formula & space group & functional & result \\
\hline
LaAsSe₄ & P2₁/c & ML-r2SCAN+rVV10 & κ_L,min 0.369 W/(m·K) \\
Ba₃SrB₄O₁₄ & C2 & ML-HSE06 & volume 14.1 Å3/atom \\
Ce3LuCo3SiC5 & Cmcm & ML-r2SCAN & unsigned degree of spin polarisation at E_F 0.0 % \\
NiZn₂F₆ & P3̄1m & ML-r2SCAN shifted to the HSE06 gap & photon energy at which the direct absorption coefficient reaches 10 μm⁻¹ 7.07 eV \\
Li₈SiO₆ & P6₃cm & ML-r2SCAN & piezoelectric voltage constant g_33 maximized over crystal orientation 10 mV m/N \\
Ca6Ta3TiMn2O18 & P-3m1 & ML-r2SCAN+U & valence band DOS mass 4.0 m0 \\
Ca₂Pt₃Ge₅ & Ibam & ML-r2SCAN & Im ε_inter at ħω = 1.25 eV 26.3 \\
Ba₃Cu₃Si₂ & Cmcm & ML-r2SCAN & elastic stiffness constant C33 61 GPa \\